crystal & functional & remark & Young modulus [GPa] \\
\hline
amorphous Al10Se90 & ML-r2SCAN+rVV10 & a learned potential made the glass & 13.8 \\
amorphous arsenic-antimony-tellurium (31 at.% As, 45 at.% Sb and 24 at.% Te) & ML-r2SCAN+rVV10 & a learned potential made the glass & 28.2 \\
amorphous Ba$_{38.2}$La$_{13.4}$O$_{28.6}$N$_{19.8}$ & ML-r2SCAN+rVV10 & a learned potential made the glass & 35.9 \\
amorphous Al-doped HfO$_2$ (4 cation % Al) & ML-r2SCAN+rVV10 & a learned potential made the glass & 153 \\
amorphous iron-germanium-boron (62 at.% Fe, 28 at.% Ge and 10 at.% B) & ML-r2SCAN meta-GGA & a learned potential made the glass; the modulus is about 15% above a fully relaxed glass's & 120 \\
amorphous Sc-Zr-Si-O (cation ratio Sc:Zr:Si = 47:28:25) & ML-r2SCAN+rVV10 & a learned potential made the glass & 117 \\
amorphous P52Cu28Hf20 oxide & ML-r2SCAN+rVV10 & a learned potential made the glass & 66 \\
amorphous Zr89Si11 oxide & ML-r2SCAN+rVV10 & a learned potential made the glass & 132 \\
amorphous Zr64H36 at 1.766 g/cm³ & ML-r2SCAN+rVV10 & a learned potential made the glass & 78 \\
amorphous Ta-Si-La-O (cation ratio Ta:Si:La = 59:30:11) & ML-r2SCAN+rVV10 & a learned potential made the glass & 77 \\
amorphous Cu73P14Mo10Ta3 & ML-r2SCAN meta-GGA & a learned potential made the glass; the modulus is about 15% above a fully relaxed glass's & 101 \\
amorphous Bi90B10 oxide & ML-r2SCAN+rVV10 & a learned potential made the glass & 41.0 \\